The standard ML-estimated fusion temperature of AlLa$_{2}$ is 1174 K.